Approximate values from a learned model for materials that may not exist (not calculations)

Compound, Method, Remark, Effective work function [eV]
Bi3Y gate on a-SiO2, ML-r2SCAN meta-GGA, a learned potential made the glass; this method failed a lab check, 3.9
largely disordered La3Mg gate on a-Al2O3, ML-r2SCAN meta-GGA, a learned potential made the glass; this method failed a lab check, 3.3
Pd3Mg gate on a-Al2O3, ML-r2SCAN meta-GGA, a learned potential made the glass; this method failed a lab check, 4.5
La3Ru gate on a-HfO2, ML-r2SCAN meta-GGA, a learned potential made the glass; this method failed a lab check, 3.3
HfCa on amorphous ZrO2, ML-r2SCAN meta-GGA, a learned potential made the glass; this method failed a lab check, 3.6
CdRe gate on a-Al2O3, ML-r2SCAN meta-GGA, a learned potential made the glass; this method failed a lab check, 3.9
Ta3Ti gate on a-Al2O3, ML-r2SCAN meta-GGA, a learned potential made the glass; this method failed a lab check, 3.8
"largely disordered TlTa gate on a-ZrO2, interfacial oxygen 4.5 nm⁻²", ML-r2SCAN meta-GGA, a learned potential made the glass; this method failed a lab check, 4.0